ML estimates for known or invented materials (not first-principles results):

ML-r²SCAN gives the (100) facet of CaSn2O5 (No. 55) an E_vac − E_VBM of 6.6 eV.
ML-r²SCAN gives the (100) surface of MgBi2O4 (I-4) an E_vac − E_VBM of 5.4 eV.
ML-r²SCAN+U gives the (131) surface of Na3Zn2FeO6 (C2/m) an E_vac − E_VBM of 4.8 eV.
ML-r²SCAN gives the (201) facet of Cs4SeCl2 (No. 65) an E_vac − E_VBM of 2.8 eV.
ML-r²SCAN predicts that the (101) facet of LiZnGaS3 (No. 20) has an E_vac − E_VBM of 6.4 eV.
ML-r²SCAN+U predicts that the (100) surface of Tl2Hf5O11 (P21/m) has an E_vac − E_VBM of 5.9 eV.
ML-r²SCAN predicts that the (100) facet of Na2NpTeO7 (No. 40) has an E_vac − E_VBM of 4.9 eV.
ML-r²SCAN predicts that the (110) facet of yttrium aluminum garnet (Y3Al5O12) (No. 230) has an E_vac − E_VBM of 6.2 eV.